{"compound": "amorphous Si39Zn23La21Al17 oxynitride with 46% N", "method": "ML-r2SCAN", "remark": "a learned potential made the glass", "εs": 14}